Surrogate-model predictions

According to ML-HSE06, substitutional I on the O site directly beside the Li_Al substitutional defect in α-Al2O3 has a binding energy evaluated at the valence band's top of 3.74 eV.
According to ML-HSE06, a single Ge atom replacing C with the O_i defect as its nearest neighbour in cubic diamond (C) (remark: shallow levels aren't counted) has a 0/-2 ionization level above the VBM of 3.91 eV.
According to ML-predicted HSE06, the Li interstitial next to Ga at a site normally held by B in bulk hexagonal BN has a binding energy (positive if they attract) (Fermi level at the valence band's top) of 0.51 eV.
At the ML-estimated r2SCAN level, I_i in charge state +1 in GeO2 (rutile) shows a migration energy of 0.73 eV.
According to ML-estimated HSE06, substitutional Te on the F sublattice diffusing with a F vacancy in the +2 charge state in orthorhombic YF3 has a kinetic barrier to long-range diffusion of 1.76 eV.
According to ML-predicted HSE06, mobile interstitial Sc, q = +1 in zinc-blende GaAs has a migration barrier of 1.46 eV.
At the estimated HSE06 level, a complex of arsenic on the gallium site and boron in place of one gallium atom in wurtzite GaN (P63mc) shows a binding energy (positive if they attract) (As_Ga(0) + B_Ga(0) → As_Ga–B_Ga(0)) of 0.49 eV.
At the ML-estimated r2SCAN level, Al in interstitial configuration, q = -1 in Si2N2O (Cmc21) (orthorhombic) shows an activation energy for migration of 1.31 eV.
According to ML-estimated r2SCAN, the +1 state of Re on interstitial sites in ZrO2 (P21/c) (monoclinic) has a kinetic barrier to long-range diffusion of 3.15 eV.
According to ML-estimated DFT-HSE06, a Ge vacancy adjacent to a vanadium interstitial in zinc blende Si0.5Ge0.5 (ordered arrangement of the alloy atoms) has a binding energy for neutral defects (isolated defects minus complex) of 2.95 eV.
According to ML-predicted HSE06, an extra, interstitial Be atom next to an extra, interstitial Cl atom in zinc-blende SiC has a neutral-state association energy of 1.95 eV.
At the estimated HSE06 level, I_O bound to a nearest-neighbour O vacancy, q = +3 in bixbyite In2O3 shows a migration enthalpy of 2.39 eV.
According to estimated HSE06, a Re_W substitution paired with an O atom at an interstitial site in tungstenite (WS2) (P63/mmc) (remark: shallow levels aren't counted) has a CBM-referenced depth of ε(+1/-1) of 0.78 eV.
At the surrogate HSE06 level, the 1NN complex of W substituting for Al with Fe at a site normally held by Al in wurtzite AlN shows a binding energy (positive if they attract) (Fermi level at the valence band's top) of -0.55 eV.
At the estimated HSE06 level, Zn substituting for Ge with N substituting for Ge as its nearest neighbour in diamond-cubic Ge (Fd-3m) shows a binding energy of the neutral pair of 1.72 eV.
According to ML-HSE06, the 1NN complex of the Sb_Ga substitutional defect with a single O vacancy in monoclinic Ga2O3 (remark: shallow levels aren't counted) has a +4/+2 thermodynamic level below the CBM of 2.68 eV.
At the ML-estimated HSE06 level, a K_Be substitution paired with a Be vacancy in wurtzite BeO shows a binding energy, neutral complex from neutral partners of 3.28 eV.
According to ML-predicted HSE06, interstitial Li next to interstitial Na in Si-I (remark: shallow levels aren't counted) has a +2/0 level, VBM-referenced of 0.98 eV.
At the ML-predicted HSE06 level, a complex of Cl in place of one O atom and a Li_Si substitution in ZrSiO4 (I41/amd) shows a binding energy (attraction positive) for Cl_O(+1) + Li_Si(+2) → Cl_O–Li_Si(+3) of 2.16 eV.
At the surrogate HSE06 level, Fe on Hf's site next to W on Hf's site in HfZrO4 (Pc) (an ordered alloy) shows a binding energy when E_F lies at the host's own trapped hole's level of -0.19 eV.
At the ML-estimated HSE06 level, a vacancy left by a missing Hf atom next to the N interstitial in monoclinic HfO2 shows a binding energy (positive if they attract) (v_Hf(-4) + N_i(-3) → v_Hf–N_i(-7)) of -1.14 eV.
According to ML-r2SCAN, Ni_N–V_N pair in rock-salt TiN has an energy barrier for diffusion (excluding formation) of 3.37 eV.
According to ML-estimated HSE06, a K interstitial next to interstitial Mn in bulk 2H-MoS2 (remark: shallow levels aren't counted) has a ε(+2/+1) referenced to the valence band edge of 0.94 eV.
According to surrogate HSE06, the Sr_Si-Te_O pair in α-quartz SiO2 has a binding energy when E_F lies at the conduction band's bottom of 1.03 eV.
According to ML-HSE06, the Y-on-Cu substitution in the first coordination shell of Zr occupying one Cu site in cuprite Cu2O (remark: shallow levels aren't counted) has a +2/+1 level, VBM-referenced of 0.89 eV.
According to ML-estimated r2SCAN, interstitial He atoms in Pt (Fm-3m) (fcc) has a long-range migration barrier of 0.55 eV.
According to surrogate HSE06, Sn on Zn's site next to interstitial Zn in wurtzite ZnO has a E_B (neutral) of 0.05 eV.
At the ML-predicted HSE06 level, substitutional P on the Ga site next to Ti substituting for Ga in CuAu-type InGaAs2 (an ordered alloy) (remark: shallow levels aren't counted) shows a transition level below conduction band (+3/+1) of 0.44 eV.
At the ML-estimated HSE06 level, Co at an interstitial site next to an interstitial Cl atom in anatase (TiO2) shows a binding energy (positive if they attract) (Cl_i(0) + Co_i(+2) → Cl_i–Co_i(+2)) of 0.17 eV.
According to surrogate HSE06, the Hf vacancy adjacent to the Na_Si substitutional defect in hafnon, HfSiO4 has a binding energy associated with Na_Si(-1) + v_Hf(-2) → Na_Si–v_Hf(-3) of 2.28 eV.
At the ML-predicted HSE06 level, B_int^+1 in Y3Al5O12 (garnet) shows a migration barrier of 1.36 eV.
According to ML-HSE06, C substituting for Y paired with a V_Y vacancy in bixbyite Y2O3 has a binding energy (positive if they attract) (C_Y(+1) + v_Y(0) → C_Y–v_Y(+1)) of 1.56 eV.